Learned estimates of DFT results (not first-principles results)

Calculations on a neutral vacant S site (VS) in Mn₆S₁₃ [Fmmm] with ML-r2SCAN meta-GGA yield a M_tot(with vacancy) − M_tot(pristine) of 1.326 μB.

Calculations on a vacant S site (VS) in CaSiAs₂S₆ [R-3] (optimal growth conditions for forming the defect) with ML-r²SCAN+rVV10 with HSE06 band edges (remark: further charges may be stable) yield a defect formation energy ΔH_D,q (q = 0, E_F = E_V) of 1.44 eV.

Calculations on Y₄Sn₃Ge₉Se₂₄ [P2₁/m] with ML-r2SCAN meta-GGA yield a second-order elastic constant C11 of 55 GPa.

Calculations on Sn₂₄K₄₄Ni₂O₁₀ [P-1] with ML-r²SCAN+rVV10 shifted to the HSE06 gap yield an absorption threshold for vertical transitions at α = 1 μm⁻¹ of 1.23 eV.

Calculations on ScMn₂PtSeN₂ [R-3m] with ML-r2SCAN meta-GGA yield a spectral width of the hyperbolic regime of 0.014 eV.

Calculations on Ba₂CeTaO₆ [C2/m] with ML-r²SCAN+U yield a saturation magnetization of 0.074 T.

Calculations on a NbB₂(10-11) contact to BaTe(100) with ML-r²SCAN+rVV10 with HSE06 band edges (remark: this method failed a lab check) yield a p-type SBH of 1.52 eV.

Calculations on PbBi₂Mo₂O₉ [Cmc2₁] with ML-r2SCAN meta-GGA yield a cohesive energy per atom with spin-orbit coupling (SOC) of 4.71 eV/atom.

With ML-r2SCAN meta-GGA, we obtain for Ta₆Co₈Si₇Pd₈ [P2₁/c] an average phonon frequency of 211 cm⁻¹.

Calculations on Ba₂SiSb₂As₂ [Fdd2] with ML-HSE06 hybrid DFT yield a predicted direct band gap of 0.89 eV.

Calculations on NaMgScSe3 [R3m] with ML-r2SCAN meta-GGA yield a predicted slope of the minimum direct gap vs. ln(V/V_0) of 0.52 eV.

Calculations on Mg₂HgS₃ [Cc] with ML-r²SCAN+rVV10 and r²SCAN yield a maximum longitudinal piezoelectric voltage coefficient g_33* of 86 mV m/N.

Calculations on Gd₃Ga₅O₁₂ garnet with ML-r2SCAN meta-GGA yield an E(next same-spin CB) − E(lowest CB) of 0.75 eV.

Calculations on Ba₃Cs₄Hg₂Bi₆ [C2/m] with ML-r2SCAN meta-GGA yield a tensile modulus of 24.0 GPa.

With ML-r2SCAN meta-GGA, we obtain for Rh₄InHoO [Cmcm] a formation energy with SOC of -0.93 eV/atom.

With ML-r2SCAN meta-GGA, we obtain for V₂Cr₅Pd₁₂Pt₃ [P-3m1] a R at λ = 650 nm of 63.3 %.